CaBr2 (Fm-3m), Ca migration by the vacancy mechanism, charge: 2, path: the easiest
functional: ML-r2SCAN on a learned potential's paths
migration energy barrier: 1.0 eV

Ti₅CuAs₃ (P6₃/mcm), (101̄0) facet
functional: an ML model of the study of adsorption in HSE06+D4 (starting from r2SCAN's structures)
ΔE_ads of H (HSE06-D4): -1.3 eV

YPdZn₁₀ (Pmmm)
functional: ML-DFT (r2SCAN)
predicted band gap: 0.0 eV

Ca3ZrSi2O9 (P21/c), Pm on Ca's site
functional: ML-hybrid DFT (HSE06)
remark: further charges may be stable; 4f levels left out
charge-state transition level (+1/0) referenced to the VBM: 5.4 eV

In0.25Al0.75As/Al0.0625Ga0.9375As0.1875Sb0.8125 on InP(001)
functional: ML-HSE06 with spin–orbit coupling
remark: this method failed a lab check
conduction band offset (Al₀.₀₆₂₅Ga₀.₉₃₇₅As₀.₁₈₇₅Sb₀.₈₁₂₅ relative to In₀.₂₅Al₀.₇₅As): 0.0 eV

CdSnAsP (I2₁2₁2₁), Cd-site Cr
functional: ML-hybrid DFT (HSE06)
remark: further charges may be stable
charge-state transition level (+1/0) referenced to the VBM: 0.2 eV

Ba2Ca2P3 (P-62m)
functional: ML-hybrid DFT (HSE06)
ion-clamped dielectric constant: 7.1

Si₃Ge–a-B₂Hf₂O₇ interface
functional: ML-r2SCAN with hybrid band edges
remark: a learned potential made the glass; this method failed a lab check
conduction-band offset ΔEc (B₂Hf₂O₇ minus Si₃Ge): 2.3 eV

Sb(011̄2)–InSe monolayer interface
functional: ML-r2SCAN+rVV10 with HSE06 band edges
remark: this method failed a lab check
Schottky barrier height for electrons: 0.3 eV

amorphous Fe55B22Zr23
functional: ML-DFT (r2SCAN)
remark: a learned potential made the glass; the modulus is about 15% above a fully relaxed glass's
elastic modulus (E): 140 GPa

BiSbS₃ (C2/m)
functional: ML-r2SCAN, without spin-orbit coupling
electron band mass: 0.3 m0

Al0.75Ga0.25Sb/In0.25Al0.75Sb on AlAs0.4375Sb0.5625(001)
functional: ML-HSE06 with spin–orbit coupling
remark: this method failed a lab check
valence band offset (Al₀.₇₅Ga₀.₂₅Sb relative to In₀.₂₅Al₀.₇₅Sb): -0.1 eV

RbNa₂NpO₅ (Immm)
functional: ML-DFT (r2SCAN)
ion-clamped dielectric constant: 3.5

Rb2HgSnSe2S2 (P21), (100) surface
functional: ML-DFT (r2SCAN)
*NH₃ adsorption energy ΔE from r2SCAN: -0.7 eV

Rb₂S(111) [Fm3̄m]/BaSnO₃(100) [Pm3̄m] interface
functional: ML-r2SCAN+rVV10
remark: this method failed a lab check
work of separation W_sep: 0.9 J/m^2

YCu3Sc2S6 (R3)
functional: ML-HSE06, on the structure from r2SCANh
ion-clamped dielectric constant from the HSE06 hybrid functional: 7.5